Formula; Symmetry; Theory; Remark; Result
melt-quenched amorphous Ba0.6Al0.25Ti0.13Sr0.02O1.255; -; ML-r²SCAN+rVV10; a learned potential made the glass; formation energy per atom -3.19 eV per atom
Ru5Ge2; C2/m; ML-r2SCAN; -; modulus of rigidity (G) 112 GPa